Learned estimates of DFT results for possibly hypothetical materials

amorphous Si0.73B0.16Ba0.11O1.81 by ML-r²SCAN (remark: a learned potential made the glass) -> static dielectric constant 5.14
amorphous Na0.66Hf0.34O1.01 by ML-r²SCAN (remark: a learned potential made the glass) -> static dielectric constant 11.6
amorphous Mg0.83Zr0.17Ox by ML-r²SCAN (remark: a learned potential made the glass) -> static dielectric constant 13.0
amorphous La43Ga21B19W17 oxide by ML-r²SCAN (remark: a learned potential made the glass) -> static dielectric constant 15.9
amorphous Y0.45Zr0.36Ti0.19O1.77 by ML-r²SCAN (remark: a learned potential made the glass) -> static dielectric constant 22.0
amorphous Se0.44Si0.32Te0.24 by ML-r²SCAN (remark: a learned potential made the glass) -> static dielectric constant 7.14
amorphous yttrium hafnium zirconium oxynitride (Y0.62Hf0.29Zr0.09O1.188N0.335) by ML-r²SCAN (remark: a learned potential made the glass) -> static dielectric constant 20.9
amorphous Se0.76Ge0.2Sb0.04 by ML-r²SCAN (remark: a learned potential made the glass) -> static dielectric constant 8.8
amorphous Si0.57Sb0.32Te0.07Ge0.04 by ML-r²SCAN (remark: a learned potential made the glass) -> static dielectric constant 19.8
amorphous Zn0.56Mg0.22In0.13Ga0.09O1.11 by ML-r²SCAN (remark: a learned potential made the glass) -> static dielectric constant 12.2
amorphous Ta0.35Zr0.33Hf0.32O2.17 by ML-r²SCAN (remark: a learned potential made the glass) -> static dielectric constant 20.4
amorphous germanium-sulfur (25 at.% Ge and 75 at.% S) by ML-r²SCAN (remark: a learned potential made the glass) -> static dielectric constant 5.41